Rough figures, taken from calculations and perturbed at random

Task: estimate the approximate HSE06 result for S on O's site next to a vacancy of O in baddeleyite-type HfO2 (remark: a level of S_O–v_O may be missing).
Answer: binding energy evaluated at mid-gap 1.42 eV

Q: What does approximate HSE06 give for the W_Hf-O_i complex in HfZrO4 (space group Pc) (an ordered alloy) (remark: the host may rearrange around O_i(+2))?
A: The binding energy (Fermi level at the host's own trapped hole's level) is -1.37 eV.

Task: estimate the approximate HSE06 result for the F_O-V_N complex in orthorhombic Si2N2O (remark: F_O–v_N(0) can rearrange into a lower defect; F_O–v_N can rearrange into a lower defect; the host may rearrange around F_O(0); v_N(0) can rearrange into a lower defect; v_N can rearrange into a lower defect).
Answer: binding energy, neutral complex from neutral partners 2.76 eV

Q: What does approximate HSE06 give for the O_C-Ti_Si complex in 4H-SiC?
A: The binding energy evaluated at the valence band's top is 1.34 eV.

Q: What does approximate HSE06 give for one H atom in an interstitial position with an interstitial O atom as its nearest neighbour in α-Al2O3 (space group R-3c)?
A: The binding energy for E_F pinned at mid-gap is 1.51 eV.

Task: estimate the approximate HSE06 result for the O interstitial paired with Ge at a site normally held by Si at nearest-neighbour distance in α-quartz SiO2.
Answer: binding energy for all-neutral constituents 0.09 eV

Task: estimate the approximate HSE06 result for Sb at a site normally held by Si and the Sn_Si substitutional defect side by side in silicon.
Answer: binding energy for all-neutral constituents 0.23 eV

Q: What does approximate HSE06 give for substitutional Sn on the Ga site adjacent to Li substituting for Zn in crystalline InGaZnO4, with Ga and Zn ordered in rows?
A: The neutral binding energy is 2.49 eV.